Surrogate-model predictions

The Li_i–Na_i center in elemental silicon-I was studied in ML-hybrid DFT (HSE06), where its binding energy Eb (energy released on pairing) for Li_i¹⁺ + Na_i¹⁺ + 2 e⁻ ⇌ (Li_i-Na_i)⁰ equals 0 eV.
The C_O–Sb_Hf center in monoclinic ordered Hf0.5Zr0.5O2 [Pc] (ordered alloy structure) was studied in estimated hybrid DFT (HSE06), where its binding energy Eb (energy released on pairing) for C_O²⁻ + Sb_Hf¹⁻ ⇌ (C_O-Sb_Hf)³⁻ equals 0.02 eV.
Within surrogate hybrid DFT (HSE06), Mn on In's site next to interstitial Na in zinc-blende InP [F-43m] is found to have a binding energy Eb (energy released on pairing) for EF = Ev + Eg/2 of 0.47 eV.
Within ML-estimated hybrid DFT (HSE06), the Cl_S–Cl_i center in zinc blende ZnS [F-43m] is found to have a binding energy Eb (energy released on pairing) for Cl_S¹⁺ + Cl_i¹⁻ ⇌ (Cl_S-Cl_i)⁰ of 0.84 eV.
Within ML-hybrid DFT (HSE06), the Sb_Al–W_Al center in alpha-aluminium oxide [R-3c] is found to have a binding energy Eb (energy released on pairing) for Sb_Al²⁻ + W_Al²⁻ ⇌ (Sb_Al-W_Al)⁴⁻ of 0.24 eV.
The Ge_W–N_S center in tungstenite (tungsten disulphide) [P6_3/mmc] was studied in ML-estimated hybrid DFT (HSE06), where its binding energy Eb (energy released on pairing) for Ge_W⁰ + N_S¹⁻ ⇌ (Ge_W-N_S)¹⁻ equals 0.07 eV.
A K dopant on a Ti site complexed with an interstitial Cr atom in rutile titanium dioxide [No. 136] was studied in ML-hybrid DFT (HSE06), where its binding energy Eb (energy released on pairing) for neutral defects equals 4.95 eV.
Within estimated hybrid DFT (HSE06), C on O's site next to Cd on Ge's site in rutile GeO2 [P42/mnm] is found to have a binding energy Eb (energy released on pairing) for C_O⁴⁺ + Cd_Ge⁰ ⇌ (C_O-Cd_Ge)⁴⁺ of 4.92 eV.